A machine-learned model estimated all of the following values to approximate the stated functional; they are not calculations or measurements. Some random noise has been added.

Next is Cu(111) on rutile-structured RuO2(110) with a sheet density of 1.1e15 carbon atoms per cm² between them (remark: not checked against measurements), where ML-estimated r2SCAN meta-GGA puts the work of adhesion (energy per area to part the interface into relaxed surfaces, leaving the impurity where the energy is lower) at about 0.6 J/m^2.
Within ML-estimated r2SCAN+rVV10, the relaxed film-substrate work of separation for an interface holding carbon at a dose of 9.0e14 cm^-2 between Sn(100) and Nb-terminated 211 MAX-structured Nb2AlC(0001) (remark: this method has passed no lab check, and failed one on pairs that react) comes to about 1.95 J/m^2.
In ML-estimated r2SCAN meta-GGA, the relaxed film-substrate work of separation associated with Ag(111)/TaN(001) (rock salt type) with 1.0e15 oxygen atoms per square centimetre between film and substrate (remark: not checked against measurements) is about 0.81 J/m^2.
Q: What is the ML-estimated r2SCAN+rVV10 relaxed work of separation for Na(110) bonded to fluorite-structured SrF2(111) with an amount of chromium equivalent to 0.50 ML in between (remark: this method failed a lab check: a work of adhesion's change between two substrates)? A: 0.5 J/m^2.
For the relaxed work of separation for HfO2(-111) (baddeleyite type) coated with Pt(001), with 3.1 atoms of fluorine per square nanometre at the boundary (remark: this method failed a lab check: a work of adhesion's change between two substrates), the ML-estimated r2SCAN+rVV10 value is 1.61 J/m^2.
Note that the ML-estimated r2SCAN meta-GGA work of separation after relaxation for the Pt(001)/rutile-structured IrO2(100) stack with 9.4 sulfur atoms per square nanometre between the layers (remark: not checked against measurements) is 0.6 J/m^2.
Evaluating the relaxed adhesion energy (work per area to split the interface, minimized over which surface keeps the impurity) for NiAl(110) bonded to tungsten carbide-structured MoC(10-10) with an amount of nitrogen equivalent to 0.58 ML in between (remark: this method has passed no lab check, and failed one on pairs that react) with ML-estimated r2SCAN+rVV10 gives 2.73 J/m^2.
The ML-estimated r2SCAN+rVV10 prediction for the work of separation after relaxation of Ta-terminated ε-Fe2N-structured Ta2N(0001) coated with In(101), with a sheet density of 9.1e14 fluorine atoms per cm² at the boundary (remark: this method has passed no lab check, and failed one on pairs that react) is about 1.0 J/m^2.
The relaxed work of separation (cost per unit area of detaching the film, with the impurity on the more favourable face) obtained with ML-estimated r2SCAN+rVV10 for the Ga(010)/orthorhombic perovskite-structured CaTiO3(001) interface with an amount of boron equivalent to 1.29 ML (remark: this method failed a lab check: a work of adhesion's change between two substrates) is 0.92 J/m^2.
